Machine-learning estimates, not calculations

{"compound": "3C-SiC", "system": "B on C's site next to Y on C's site", "method": "ML-estimated HSE06", "binding energy of the complex formed via B_C(-1) + Y_C(0) → B_C–Y_C(-1) [eV]": 0.61}
{"compound": "β-Si3N4", "system": "Ti on Si's site next to interstitial Fe", "method": "ML-estimated HSE06", "binding energy of the neutral pair [eV]": 0.97}